Estimates from a network trained on simulations (not calculations):

[an ML model of a dielectric-dependent hybrid + spin-orbit coupling] junction between SrTiO3 and SrHfxSn1−xO3 (x = 0.25) on a (001) SrTiO3 substrate (remark: this method failed a lab check): CBM of SrHf0.25Sn0.75O3 relative to SrTiO3 = 1.28 eV
[ML-DFT-r2SCAN] amorphous Al50Sb28Sr22 oxide (remark: a learned potential made the glass): form. energy = -2.78 eV/atom